Surrogate-model predictions

Calculations on tetragonal AgInSe2(103) on cubic LiI(110) with ML-predicted r2SCAN+rVV10 yield an ideal work of separation (W_sep) of 0.37 J/m2.
With ML-predicted r2SCAN+rVV10, we obtain for cubic ScAuSn(100) on rhombohedral CuGaO2(01-12) an ideal work of separation (W_sep) of 1.19 J/m2.
Calculations on hexagonal Zn(0001) on cubic Si(111) with ML-predicted r2SCAN+rVV10 (remark: this method failed a lab check: work of separation) yield an ideal work of separation (W_sep) of 1.81 J/m2.
Calculations on cubic ZnS(111)B on orthorhombic YCuS2(001) with ML-predicted r2SCAN+rVV10 yield an ideal work of separation (W_sep) of 0.58 J/m2.
Calculations on Ir(111) on C-ended WC(0001) (tungsten carbide structure) with ML-predicted r2SCAN+rVV10 (remark: this method has passed no lab check, and failed one on pairs that react) yield a separation work of 5.6 J/m2.
With ML-predicted r2SCAN+rVV10, we obtain for monoclinic TiS3(001) on tetragonal TmOI(001) an ideal work of separation (W_sep) of 0.23 J/m2.
Calculations on P42/mnm MgH2(101) on Fm-3m SrS(100) with ML-predicted r2SCAN+rVV10 yield an ideal work of separation (W_sep) of 0.68 J/m2.
Calculations on hexagonal YB2(11-20) on D8m V5Si3(110) with ML-predicted r2SCAN+rVV10 yield an ideal work of separation (W_sep) of 3.5 J/m2.
Calculations on tetragonal TiGa3(001) on orthorhombic Ni2Si(001) with ML-predicted r2SCAN+rVV10 yield an ideal work of separation (W_sep) of 3.45 J/m2.
Calculations on Ce(111) on a TiAl-ended Ti3AlN(001) substrate with ML-predicted r2SCAN+rVV10 (remark: this method has passed no lab check, and failed one on pairs that react) yield a separation work of 2.53 J/m2.
With ML-predicted r2SCAN+rVV10, we obtain for face-centered cubic Ag(110) on monoclinic ZrS3(001) (remark: this method failed a lab check: work of separation) an ideal work of separation (W_sep) of 0.74 J/m2.
With ML-predicted r2SCAN+rVV10, we obtain for Pm-3n W(110) on Aea2 Si2CN4(100) (remark: this method failed a lab check: work of separation) an ideal work of separation (W_sep) of 2.54 J/m2.
With ML-predicted r2SCAN+rVV10, we obtain for cubic ZrC(100) on orthorhombic Ca2SnO4(101) (remark: this method failed a lab check: work of separation) an ideal work of separation (W_sep) of 1.27 J/m2.
Calculations on Ta(110) on a rock salt-type TaN(001) substrate with ML-predicted r2SCAN+rVV10 (remark: this method has passed no lab check, and failed one on pairs that react) yield a separation work of 3.48 J/m2.
With ML-predicted r2SCAN+rVV10, we obtain for orthorhombic CaZrO3(001) on hexagonal SrP(10-10) an ideal work of separation (W_sep) of 1.22 J/m2.
With ML-predicted r2SCAN+rVV10, we obtain for cubic Ir(111) on trigonal Ti6O(10-10) an ideal work of separation (W_sep) of 5.71 J/m2.
With ML-predicted r2SCAN+rVV10, we obtain for L12 ThRh3(111) on hexagonal ScAl3C3(0001) (remark: this method failed a lab check: work of separation) an ideal work of separation (W_sep) of 2.07 J/m2.
With ML-predicted r2SCAN+rVV10, we obtain for tetragonal NbPd3(001) on cubic InSb(110) (remark: this method failed a lab check: work of separation) an ideal work of separation (W_sep) of 2.25 J/m2.
With ML-predicted r2SCAN+rVV10, we obtain for D019 Ti3Al(10-10) on tetragonal BaZrN2(001) (remark: this method failed a lab check: work of separation) an ideal work of separation (W_sep) of 1.15 J/m2.
With ML-predicted r2SCAN+rVV10, we obtain for orthorhombic Au2O3(110) on tetragonal BaTiO3(100) an ideal work of separation (W_sep) of 2.06 J/m2.
Calculations on tetragonal Ga2Te5(100) on wurtzite-stannite Cu2HgSiSe4(010) with ML-predicted r2SCAN+rVV10 yield an ideal work of separation (W_sep) of 0.31 J/m2.
With ML-predicted r2SCAN+rVV10, we obtain for pyrochlore Bi2Ir2O7(100) on pyrochlore La2Sn2O7(100) (remark: this method failed a lab check: work of separation) an ideal work of separation (W_sep) of 3.16 J/m2.
Calculations on tetragonal CuAl2(211) on hexagonal Zn(0001) with ML-predicted r2SCAN+rVV10 yield an ideal work of separation (W_sep) of 1.66 J/m2.
Calculations on hexagonal Hf(10-10) on face-centered cubic Rh(111) with ML-predicted r2SCAN+rVV10 yield an ideal work of separation (W_sep) of 5.51 J/m2.